compound	space group	case	theory	remark	result
TiCu6Sn	P4/mmm	-	ML-DFT-r2SCAN	-	plasma frequency ω_p 4.0 eV
LaO(NO3)	Amm2	V_{N}[0], N-rich conditions	ML-DFT-r2SCAN	-	formation energy E_f 2.8 eV
Ca3AsCl3	Pm-3m	Dy_{Ca}, at the defect's most favorable μ limit	ML-r2SCAN+rVV10 with HSE06 band edges	further charges may be stable	formation energy for E_F in the middle of the band gap 0.2 eV
Ti2Ta2C3	C2/m	-	ML-DFT-r2SCAN	-	plasma frequency ω_p 3.7 eV
CaPd9Ge2	P4/mmm	-	ML-DFT-r2SCAN	-	shear modulus of elasticity 43 GPa
glassy BaTiOx (Ba:Ti = 61:39)	-	-	ML-r2SCAN+rVV10	a learned potential made the glass	formation energy -3.3 eV atom⁻¹
CaP2O6	C2/c	-	ML-DFT-r2SCAN	-	effective mass of holes 4 mₑ
MgMo3Pb2C2O12	P2_1/c	-	ML-DFT-r2SCAN	-	high-frequency relative permittivity 4.4